Neural-network predictions for real and hypothetical materials (not simulated directly).

Calculations on the NbS2/1L WS2 junction with ML-r2SCAN+rVV10 yield a work of separation without relaxation of 0.3 J m⁻².
With ML-r2SCAN+rVV10, we obtain for the TaSe2/1L phosphorene junction a work of separation without relaxation of 0.3 J m⁻².